{"formula": "cubic VN (100) deposited on orthorhombic AlGaN2 (010) [wurtzite (10-10)], lattice match 2", "xc": "ML-r²SCAN+rVV10", "remark": "this method failed a lab check", "work of separation [J/m²]": 1.41}
{"formula": "trigonal SrMg2N2 (0001) deposited on orthorhombic SrSi6N8 (110), lattice match 2", "xc": "ML-r²SCAN+rVV10", "remark": "this method failed a lab check", "work of separation [J/m²]": 2.31}